Estimates, from a fitted model

Each compound, then its ML-estimated hardness [GPa]
KAlGe2O6: 8.6